| Crystal | Method | Remark | Electron barrier from the first layer into the second [eV] |
|---|---|---|---|
| junction between In₀.₆₂₅Al₀.₃₇₅As₀.₉₃₇₅P₀.₀₆₂₅ and Zn₀.₄₃₇₅Cd₀.₃₁₂₅Mg₀.₂₅S₀.₁₈₇₅Se₀.₈₁₂₅ grown on CdTe(001) | ML-HSE06+SOC | this method failed a lab check | 0.3 |
| junction between InP and In₀.₇₅Ga₀.₂₅As₀.₀₆₂₅P₀.₉₃₇₅ grown on In₀.₈₇₅Al₀.₁₂₅As(110) | ML-HSE06+SOC | this method failed a lab check | -0.1 |
| junction between In₀.₁₈₇₅Ga₀.₈₁₂₅As₀.₀₆₂₅Sb₀.₉₃₇₅ and Al₀.₈₇₅In₀.₁₂₅As grown on InP(001) | ML-HSE06+SOC | this method failed a lab check | 0.0 |
| In0.125Ga0.875As0.375Sb0.625/In0.1875Al0.8125As0.3125P0.6875 on AlAs0.875P0.125(001) | ML-HSE06+SOC | this method failed a lab check | -0.1 |